In place of calculations or measurements, all entries below give a machine-learned model's estimate of what the named method would yield. Some random noise has been added.

The short answer is that the ML-estimated HSE06 neutral-state binding energy for Na at an interstitial site directly beside a single Mn interstitial in SiGe, ordered as zinc blende (the real alloy is random) is 0.9 eV.
For a defect pair in SiGe, ordered as zinc blende (the real alloy is random) with the H_i defect next to Sc occupying one Si site, ML-estimated HSE06 gives the pair binding energy (energy of the isolated neutral defects minus that of the neutral pair) as 1.64 eV.
ML-estimated HSE06 total cluster binding energy for a vacancy with one B and three Ga on neighbouring lattice sites in silicon (remark: all defects neutral): 4.4 eV.
Method: ML-estimated HSE06; property: overall binding energy; structure: a complex of one vacancy and two Bi and one Ge on adjoining lattice sites in Si (Fd-3m) (remark: all defects neutral); value: 4.36 eV.
In the ML-estimated HSE06 description of a vacant site bordered by three Al in substitutional positions in Si (Fd-3m) after capturing the vanadium interstitial, the trap binding energy (last interstitial only, all species neutral, positive if trapped) is 2.6 eV.
Note that the ML-estimated HSE06 neutral-state binding energy for an interstitial Pd atom directly beside interstitial Zr in Ge (Fd-3m) is 1.3 eV.
In the ML-estimated HSE06 description of germanium containing Pt at an interstitial site attached to a monovacancy with four B substituted in its first shell, the interstitial trapping energy (energy before capture minus energy after, neutral charge states throughout) is 3.78 eV.
[ML-estimated HSE06] The pair binding energy (neutral charge states, negative if unbound) for substitutional B on the Ge site and substitutional Ru on neighbouring sites in Ge is -0.08 eV.
Method: ML-estimated HSE06; property: total binding energy (neutral cluster relative to all its separate neutral parts, positive if bound); structure: the SnGa2V cluster in silicon; value: 4.0 eV.
Applied to Pt at an interstitial site next to substitutional Ru on the Si site in Si (remark: all defects neutral), ML-estimated HSE06 gives the pairwise binding energy as 1.5 eV.
For reference, the ML-estimated HSE06 capture energy (drop in energy on adding one neutral interstitial to the neutral cluster) for an interstitial Pd atom added to a single C2V defect in Ge (Fd-3m) is 3.03 eV.
